A fitted model's guesses (not first-principles results)

1. monoclinic MgPtSn2 [C2], Sn_Pt + Pt_Sn antisite pair, charge: 0: ML-DFT (r2SCAN) defect formation energy E_form of a closely spaced antisite pair 1.87 eV
2. tetragonal ErAlGe [I41md], Al_Ge + Ge_Al antisite pair, charge: 0: ML-DFT (r2SCAN) defect formation energy E_form of a closely spaced antisite pair 0.86 eV
3. orthorhombic LaMn2C2 [Fddd], C_La + La_C antisite pair, charge: 0: ML-DFT (r2SCAN) defect formation energy E_form of a closely spaced antisite pair 7.91 eV
4. hexagonal Ac4MnOSe6 [P63mc], Ac_Mn + Mn_Ac antisite pair, charge: 0: ML-DFT (r2SCAN) defect formation energy E_form of a closely spaced antisite pair 2.00 eV
5. NiTlTaO5 [C2/c], Tl and Ta on each other's sites, charge: 0: ML-DFT (r2SCAN) defect formation energy E_form of a closely spaced antisite pair 1.41 eV
6. cubic GdZn2 [Fd-3m], Gd_Zn + Zn_Gd antisite pair, charge: 0: ML-DFT (r2SCAN) defect formation energy E_form of a closely spaced antisite pair 2.06 eV
7. orthorhombic CsNaLiSb [Pmn21], Sb_Na + Na_Sb antisite pair, charge: 0: ML-r²SCAN+rVV10 defect formation energy E_form of a closely spaced antisite pair 2.49 eV
8. orthorhombic ErCrSi2 [Cmcm], Cr_Si + Si_Cr antisite pair, charge: 0: ML-DFT (r2SCAN) defect formation energy E_form of a closely spaced antisite pair 1.91 eV
9. MgNiIrZn [F-43m], Ni and Ir on each other's sites, charge: 0: ML-DFT (r2SCAN) defect formation energy E_form of a closely spaced antisite pair -0.18 eV
10. cubic AlAs [F-43m], As_Al + Al_As antisite pair, charge: 0: ML-DFT (r2SCAN) defect formation energy E_form of a closely spaced antisite pair 3.39 eV
11. orthorhombic Ca2Zn2Ge3 [Cmcm], Zn_Ge + Ge_Zn antisite pair, charge: 0: ML-DFT (r2SCAN) defect formation energy E_form of a closely spaced antisite pair 0.71 eV
12. Zn5SeS4 [I4/mmm], S and Se on each other's sites, charge: 0: ML-DFT (r2SCAN) defect formation energy E_form of a closely spaced antisite pair -0.22 eV
13. Y3Ge [P63/mmc], Y and Ge on each other's sites, charge: 0: ML-DFT (r2SCAN) defect formation energy E_form of a closely spaced antisite pair 2.80 eV
14. trigonal Nb3MnGa2C2 [P3m1], Ga_Nb + Nb_Ga antisite pair, charge: 0: ML-DFT (r2SCAN) defect formation energy E_form of a closely spaced antisite pair 3.01 eV
15. Cr2WO2 [I4/mmm], W and Cr on each other's sites, charge: 0: ML-DFT (r2SCAN) defect formation energy E_form of a closely spaced antisite pair 1.35 eV
16. tetragonal HfNi6Si [P4/mmm], Hf_Ni + Ni_Hf antisite pair, charge: 0: ML-DFT (r2SCAN) defect formation energy E_form of a closely spaced antisite pair 2.17 eV
17. Fe5Ge3 [C2/c], Ge and Fe on each other's sites, charge: 0: ML-DFT (r2SCAN) defect formation energy E_form of a closely spaced antisite pair 1.53 eV
18. monoclinic Sr3Rh2Zn4 [C2/m], Zn_Rh + Rh_Zn antisite pair, charge: 0: ML-DFT (r2SCAN) defect formation energy E_form of a closely spaced antisite pair 0.42 eV
19. orthorhombic Mg6Ag5 [Immm], Mg_Ag + Ag_Mg antisite pair, charge: 0: ML-DFT (r2SCAN) defect formation energy E_form of a closely spaced antisite pair 0.41 eV
20. MoSi2O7 [P21], Mo and Si on each other's sites, charge: 0: ML-DFT (r2SCAN) defect formation energy E_form of a closely spaced antisite pair 2.30 eV
21. NiPt [P63/mcm], Pt and Ni on each other's sites, charge: 0: ML-DFT (r2SCAN) defect formation energy E_form of a closely spaced antisite pair 0.55 eV
22. orthorhombic Sr3SnO4 [Cmc21], Sr_Sn + Sn_Sr antisite pair, charge: 0: ML-DFT (r2SCAN) defect formation energy E_form of a closely spaced antisite pair 1.82 eV
23. orthorhombic BaAgScSe3 [Cmcm], Ba_Ag + Ag_Ba antisite pair, charge: 0: ML-DFT (r2SCAN) defect formation energy E_form of a closely spaced antisite pair 4.66 eV
24. L21 Ru2NbAl, Al_Nb + Nb_Al antisite pair, charge: 0: ML-DFT (r2SCAN) defect formation energy E_form of a closely spaced antisite pair 1.29 eV
25. orthorhombic ZrPtSi [Pnma], Pt_Si + Si_Pt antisite pair, charge: 0: ML-DFT (r2SCAN) defect formation energy E_form of a closely spaced antisite pair 2.60 eV
26. K3InP2 [Ibam], In and P on each other's sites, charge: 0: ML-DFT (r2SCAN) defect formation energy E_form of a closely spaced antisite pair 2.04 eV
27. ZnSe [F-43m], Se and Zn on each other's sites, charge: 0: ML-r²SCAN+rVV10 defect formation energy E_form of a closely spaced antisite pair 6.28 eV
28. rhombohedral YIr3Si7 [R-3c], Si_Ir + Ir_Si antisite pair, charge: 0: ML-DFT (r2SCAN) defect formation energy E_form of a closely spaced antisite pair 3.09 eV
29. monoclinic BaCrGa3Bi2O10 [C2/c], Ba_Bi + Bi_Ba antisite pair, charge: 0: ML-DFT (r2SCAN) defect formation energy E_form of a closely spaced antisite pair 1.01 eV
30. SnTi2O6 [C2/m], Sn and Ti on each other's sites, charge: 0: ML-DFT (r2SCAN) defect formation energy E_form of a closely spaced antisite pair 0.02 eV
31. tetragonal Ba9RaPd3Pt2 [P4mm], Ba_Pt + Pt_Ba antisite pair, charge: 0: ML-DFT (r2SCAN) defect formation energy E_form of a closely spaced antisite pair 2.93 eV
32. ZrTi2O [Cmmm], Ti and Zr on each other's sites, charge: 0: ML-DFT (r2SCAN) defect formation energy E_form of a closely spaced antisite pair 0.46 eV